a (110)-oriented UY2O6 surface [P4_2/mnm, tetragonal] was studied in ML-r2SCAN, where its ionization potential equals 6.41 eV. Within ML-HSE06, NaLi3N4H8 [I-4, tetragonal] is found to have a clamped-ion dielectric permittivity ε(∞) of 2.43. an AlLa electrode on a-ZrO2 was studied in ML-r2SCAN (remark: a learned potential made the glass; this method failed a lab check), where its gate electrode EWF equals 3.57 eV. Within ML-r2SCAN, a (110)-oriented Al7Ca8 surface [P2_13, cubic] is found to have a workfunction of 2.89 eV. Within ML-r²SCAN+rVV10, a-SiZnZrTaOx (Si:Zn:Zr:Ta = 38:32:23:7) (remark: a learned potential made the glass) is found to have a mass density ρm of 4.42 g cm⁻³. Al on Zn's site in Zn2SiO4 [Pnma] (in the growth that favours it most) was studied in ML-r²SCAN with HSE06 band edges (remark: further charges may be stable), where its formation energy for EF in the middle of the band gap equals -0.41 eV. Within ML-r²SCAN+rVV10, a-In-Sn-Ga-O (cation ratio In:Sn:Ga = 75:20:5) (remark: a learned potential made the glass) is found to have an E of 112 GPa. Within ML-r²SCAN+rVV10, monolayer ZrNCl on In(001) is found to have an unrelaxed W_sep of 0.29 J m⁻².